Estimated by a model fitted to DFT

Zr(0001)/LiYF4(101); ML-estimated r2SCAN+rVV10 (remark: this method failed a lab check: a work of adhesion's change between two substrates); ideal work of separation: 0.86 J/m2